Crystal; Symmetry; Case; Theory; Remark; Result
Bi2 Fe2 H4 Mn3 O24 P5; No. 164; -; ML-r2SCAN+U; -; shear modulus 47.5 GPa
Mo2 O15 Se1 Tl2 W2; No. 12; -; ML-r2SCAN+rVV10; -; effective hole mass 3.03 m₀
Cr1 O6 Ti3; No. 146; neutral missing oxygen atom, O-rich; ML-r2SCAN meta-GGA; -; E_f 5.96 eV
(111) Cr2 Mg1 Te4 surface; No. 227; -; ML-r2SCAN meta-GGA; -; surface energy 0.60 J m-2
Pd3 Rh1 Si4 Sr2; No. 12; -; ML-r2SCAN meta-GGA; -; bulk modulus 104 GPa
C₁₄H₁₀IN; No. 5; -; ML-HSE06 hybrid DFT; -; high-frequency dielectric constant ε_∞ 3.19
(112) P2 Se4 Si2 Zn3 surface; No. 8; -; ML-r2SCAN meta-GGA; -; ionisation energy 5.76 eV
Cd1 Gd1 Pr2 Sn5; No. 29; -; ML-PBEsol+SOC; -; electrical resistivity at 300 K 52 μΩ·cm
La impurity in Ti at T = 750 K; -; -; ML-r2SCAN meta-GGA; -; grain boundary segregation free energy -0.42 eV
largely disordered MgSr on amorphous ZrO2; -; -; ML-r2SCAN meta-GGA; a learned potential made the glass; W_sep (unrelaxed) 3.10 J m-2
Ag1 Sr2 Zn3; No. 8; -; ML-r2SCAN meta-GGA; -; plasma energy ħω_p 3.89 eV
(10-1) S6 Sc1 Sr2 Ta1 surface; No. 14; -; ML-r2SCAN+rVV10; -; ionisation energy 5.98 eV
amorphous Ga18As29Si5Te48; -; -; ML-r2SCAN+D3; a learned potential made the glass; estimated band gap (tail states excluded) 1.16 eV
PbSi2O6; P21/c; -; ML-r2SCAN meta-GGA; -; shear modulus 46.3 GPa
Hf₂Si(101) [I4/mcm]/FeSn(10-10) [P6/mmm] stack; -; -; ML-r2SCAN+rVV10; this method failed a lab check; interfacial work of separation 3.10 J m-2
F7 Pd1 Zn4; No. 1; -; ML-r2SCAN meta-GGA; -; bulk modulus 61 GPa